Machine-learning estimates, not calculations

Crystal, Functional, Remark, Interface separation energy [J m-2]
rhombohedral RbTbS2(0001)/cubic NaBr(110) interface, surrogate r²SCAN+rVV10, -, 0.19
cubic Fe(100)/tetragonal NbAs(103) interface, surrogate r²SCAN+rVV10, -, 3.26
tetragonal Pd4Se(001)/tetragonal MnIr(112) interface, surrogate r²SCAN+rVV10, -, 3.98
cubic ZrRh3(100)/antifluorite K2Te(110) interface, surrogate r²SCAN+rVV10, this method failed a lab check: work of separation, 1.29
R-3m Bi3Se4(0001) on Fm-3m KCl(100), surrogate r²SCAN+rVV10, this method failed a lab check: work of separation, 0.17
delafossite PtCoO2(0001)/tetragonal TaAs(001) interface, surrogate r²SCAN+rVV10, -, 6.95
tetragonal Mo5Ge3(110)/tetragonal W2B(211) interface, surrogate r²SCAN+rVV10, -, 4.74
tetragonal TiAlN2(001) [rock salt (100)]/rhombohedral Ti8C5(01-12) interface, surrogate r²SCAN+rVV10, -, 4.9
cubic GeTe(110)/monoclinic AlWO4(20-1) interface, surrogate r²SCAN+rVV10, -, 0.6
orthorhombic K2PtS2(011)/cubic C(100) interface, surrogate r²SCAN+rVV10, -, 0.76
orthorhombic Au2O3(110)/tetragonal HgCdTe2(100) [zincblende (110)] interface, surrogate r²SCAN+rVV10, -, 1.69
CsCl-type TbMg(111)/hexagonal MoS2(0001) interface, surrogate r²SCAN+rVV10, this method failed a lab check: work of separation, 1.71
Pm-3m RuAl(110) on Fm-3m DyH2(111), surrogate r²SCAN+rVV10, -, 2.55
NaCl-type TbAs(100)/B1 MgO(100) interface, surrogate r²SCAN+rVV10, this method failed a lab check: work of separation, 0.62
Pm-3m TaIr3(100) on Pm-3m KZnF3(100), surrogate r²SCAN+rVV10, this method failed a lab check: work of separation, 1.93
P2/c InTaO4(110) on Pnma YAlO3(100), surrogate r²SCAN+rVV10, -, 1.6